Wherever a method is named below, the value is a machine-learned estimate of what it would give, not a calculation or measurement. Some random noise has been added.

Surrogate HSE06 hybrid DFT | the complex formed when one Ta atom in an interstitial position joins a monovacancy with one P substituted in its first shell in diamond-cubic Ge (Fd-3m) | interstitial trapping energy (energy before capture minus energy after, neutral charge states throughout) | about 3.7 eV
The bulk-to-interface segregation energy for the lithium (bcc)/silicon(111) interface with Au at an interstitial site (remark: an idealized interface), according to surrogate r2SCAN meta-GGA, is about -3.6 eV.
We consider the ruthenium-sodium pair (Ru(Si)–Na(Si)) in diamond cubic elemental silicon, for which the surrogate HSE06 hybrid DFT complex binding energy for neutral pair from neutral constituents (positive = bound) is 1.7 eV.
The value we adopt for the surrogate r2SCAN meta-GGA dopant segregation energy of Ti5Ge3 on germanium(100) with Nb at an interstitial site at the interface (remark: an idealized interface) is about -3.55 eV.
In the surrogate HSE06 hybrid DFT description of the dopant-decorated vacancy BiSn3V in diamond cubic silicon (Fd3̄m), the total neutral-cluster binding energy is about 4.18 eV.
